# ML estimates (not calculations)

Compound & Symmetry & Case & Theory & Remark & Acceptor level (0/-) above E$_{v}$ [eV] \\
\hline
ZrSn2S6 & C2 & N on S's site & ML-r2SCAN+rVV10 with HSE06 band edges & further charges may be stable & 0.63 \\
trigonal MgGa$_{2}$C$_{2}$ & P-3m1 & Lu at the Mg position & ML-HSE06 hybrid DFT & further charges may be stable & 1.89 \\
cubic BeSe & F-43m & Ge at the Be position & ML-HSE06 hybrid DFT & further charges may be stable & 3.17 \\
monoclinic Mg$_{3}$Al$_{14}$O$_{24}$ & Cm & Be at the Al position & ML-HSE06 hybrid DFT & further charges may be stable & 1.01 \\